Estimates, from a fitted model

For each compound: ML-estimated bandgap [eV]; ML-estimated indentation hardness [gigapascals]; ML-estimated mean atomic volume [Å³ per atom]
Sc0.3In0.7Ta2NO5, 2.93 10.8 11.69
Rb3Fe0.1Al0.9O3, 3.17 2.39 20.2
F6 Se1, 6.77 0.95 14.77
F3 N1 Tb2, 3.88 7.7 13.69
Zn3AsN, 0.83 4.64 14.75
F1 La1 Te1, 1.76 3.38 23.8
GaSb0.58P0.42, 1.25 6.2 24.6
Al4 K1 Nb3 O12, 2.89 16.0 11.44
F4 Na6 Pb3 S16, 2.10 1.02 22.3
Cu0.78In0.1Ga0.9Se2, 1.54 3.04 22.4
Ba1 Cd1 Ge1 O4, 3.87 4.32 15.92
Br1 Li3 N1, 2.58 2.07 14.52
CuH9I3C3N, 1.83 1.45 15.36
Ca3P5Ga3, 1.40 5.6 21.7
Sr0.1Ba0.9Cu2SiSe4, 2.53 2.95 24.2
AgTiFeO4, 1.98 6.3 11.76
Bi4 O24 Sr3 Te1 Ti6, 3.40 5.9 12.65
CaTi0.95Ge0.05O3, 3.31 8.8 11.18
Mn0.6InFe0.4O3, 1.44 9.7 11.56
Mg8 Na2 O26 P6 Si1, 7.75 7.7 10.82
B3 Cu5 F1 O9, 2.41 7.9 10.40
MnZn0.92Cd0.08Ga4S8, 3.18 3.54 21.4
Bi1 Na2 S4 Sm1, 1.57 1.62 23.6
Cu1 La2 P1 Se2 [No. 119], 1.18 3.29 24.4